These calculated values have been blurred a little, so none is exact

crystal & space group & system & method & binding energy (positive if they attract) (C_O(+2) + Si_Zr(0) → C_O–Si_Zr(+2)) [eV] \\
\hline
monoclinic ZrO2 & P21/c & C on O's site next to Si on Zr's site & approximate hybrid DFT (HSE06) & 3.6 \\